Values estimated by a neural network for materials that may not exist.

amorphous Ge10Sb27Se44Te19 by ML-r2SCAN with HSE06's shift (remark: a learned potential made the glass; this method failed a lab check) -> estimated optical gap E_opt from Tauc extrapolation 1.18 eV
BaPd (010)/ZnGa2O4 (110) contact by ML-r2SCAN+rVV10 with HSE06 band edges (remark: this method failed a lab check) -> n-type Schottky barrier height 0.36 eV